Estimates for ideal, clean interfaces

Q: What does estimated r2SCAN+rVV10 give for Li(110) on OsO2(101) (rutile structure) (remark: this method has passed no lab check, and failed one on pairs that react)?
A: The work of separation is 2.86 J/m².